Neither calculated nor measured, every value below is a machine-learned model's estimate of what the named method would find. Some random noise has been added.

Property: interstitial binding energy (relative to the existing neutral cluster and a distant neutral interstitial, positive if bound); system: the Be2V cluster in elemental silicon-I with the S_i defect attached; surrogate HSE06 value: 6.16 eV.
Applied to Se on Ge's site next to Y on Ge's site in zinc-blende SiGe (F-43m, an ordered alloy), surrogate HSE06 gives the Eb (neutral pair from neutral constituents, positive if bound) as 1.82 eV.
Property: Eb for neutral pair from neutral constituents (positive if bound); system: Ru replacing Si adjacent to vanadium replacing Si in zinc-blende SiGe (F-43m, alloy in an ordered configuration); surrogate HSE06 value: 1.2 eV.
If surrogate HSE06 is used for the vacancy-centred Be3V cluster in diamond cubic Si (Fd-3m) with Al at an interstitial site attached (remark: all defects neutral), the resulting stepwise interstitial binding energy is 3.3 eV.
We report the surrogate HSE06 binding energy for neutral pair from neutral constituents (isolated defects minus complex) for Cu on Si's site next to interstitial Ni in zinc-blende SiGe (F-43m, an ordered alloy) as 1.48 eV.
Q: What is the surrogate HSE06 pair binding energy (neutral defects, isolated defects minus complex) for the Mn<sub>Si</sub>–Ru<sub>i</sub> complex in zinc blende SiGe (ordered alloy structure)? A: 1.51 eV.
With surrogate HSE06, the stepwise interstitial binding energy for the complex formed when interstitial F joins a vacant site bordered by three Te in substitutional positions in Si (remark: all defects neutral) is 2.57 eV.
Within the surrogate HSE06 approximation, the sequential binding energy (energy with which the preformed neutral cluster holds one further neutral interstitial) for the Te4V complex in diamond cubic silicon after capturing interstitial Ru takes the value about 0.76 eV.
Method: surrogate HSE06; property: pair binding energy (> 0 is attractive) for neutral defects; structure: Te on a lattice site complexed with F on a lattice site in Si; value: 2.2 eV.
In the case of F on Si's site next to interstitial Cr in zinc-blende SiGe (F-43m, an ordered alloy), the E_bind (energy released on pairing) for neutral pair from neutral constituents from surrogate HSE06 is 2.3 eV.
The complex binding energy (energy released on pairing) for neutral defects obtained with surrogate HSE06 for F on Si's site next to Ru on Si's site in diamond cubic Si (Fd-3m) is 2.0 eV.
For a system consisting of the Al-Ag pair (Al(Ge)–Ag(i)) in Ge, the surrogate HSE06 Eb (neutral defects, > 0 is attractive) is about 1.14 eV.
Modelling an interstitial Ta atom bound to the vacancy-centred Sb3V cluster in Si with surrogate HSE06, one finds that the trapping energy (energy released when the neutral cluster binds one more neutral interstitial) is about 1.8 eV.
Next is a complex of a substitutional vanadium impurity at the Si site and a Co interstitial in zinc-blende Si0.5Ge0.5 (F-43m, an ordered alloy), where surrogate HSE06 puts the Eb for neutral defects (positive = bound) at about 1.26 eV.
For a system consisting of Ru on Si's site next to Sc on Si's site in zinc-blende SiGe (F-43m, an ordered alloy), the surrogate HSE06 binding energy of the complex (neutral pair from neutral constituents, positive if bound) is 0.57 eV.
